Estimated by a model fitted to DFT

ML-estimated r2SCAN+rVV10 predicts that gold(111)/orthorhombic perovskite-structured lanthanum gallate (120) (remark: this method failed a lab check: a work of adhesion's change between two substrates) has an interfacial work of separation of 0.87 J/m².